{"formula": "InSb(110) with a TiRu(100) overlayer", "xc": "ML-r²SCAN+rVV10 with HSE06 band edges", "remark": "this method failed a lab check", "electron barrier [eV]": -0.13}
{"formula": "RbCl(110) with an YSe(100) overlayer", "xc": "ML-r²SCAN+rVV10 with HSE06 band edges", "remark": "this method failed a lab check", "electron barrier [eV]": 0.58}
{"formula": "Mg2Ge(111) with a CuAl(11-2) overlayer", "xc": "ML-r²SCAN+rVV10 with HSE06 band edges", "remark": "this method failed a lab check", "electron barrier [eV]": 0.07}
{"formula": "SiO2(001) (P41212) with a TaN(11-20) (P-62m) overlayer", "xc": "ML-r²SCAN+rVV10 with HSE06 band edges", "remark": "this method failed a lab check", "electron barrier [eV]": 3.73}
{"formula": "ZnGa2O4(100) with a VN(100) overlayer", "xc": "ML-r²SCAN+rVV10 with HSE06 band edges", "remark": "this method failed a lab check", "electron barrier [eV]": 0.59}
{"formula": "P4/mmm TiAl(101) on Fm-3m K2Te(111)", "xc": "ML-r²SCAN+rVV10 with HSE06 band edges", "remark": "this method failed a lab check", "electron barrier [eV]": 0.41}
{"formula": "Sr3V2O8(0001) with a Ti3Al(10-10) overlayer", "xc": "ML-r²SCAN+rVV10 with HSE06 band edges", "remark": "this method failed a lab check", "electron barrier [eV]": 0.45}
{"formula": "Fm-3m Pb(111) on R-3m CdCN2(01-12)", "xc": "ML-r²SCAN+rVV10 with HSE06 band edges", "remark": "this method failed a lab check", "electron barrier [eV]": 1.97}
{"formula": "Fd-3m PrMg2(110) on Fm-3m HgF2(110)", "xc": "ML-r²SCAN+rVV10 with HSE06 band edges", "remark": "this method failed a lab check; 4f levels left out", "electron barrier [eV]": -0.33}
{"formula": "RbLuO2(0001) with a RuB2(100) overlayer", "xc": "ML-r²SCAN+rVV10 with HSE06 band edges", "remark": "this method failed a lab check", "electron barrier [eV]": 4.29}
{"formula": "Te(10-10) with a Pt(110) overlayer", "xc": "ML-r²SCAN+rVV10 with HSE06 band edges", "remark": "this method failed a lab check", "electron barrier [eV]": 0.27}
{"formula": "R-3m Bi(01-12) on R-3m SrCN2(11-20)", "xc": "ML-r²SCAN+rVV10 with HSE06 band edges", "remark": "this method failed a lab check", "electron barrier [eV]": 2.72}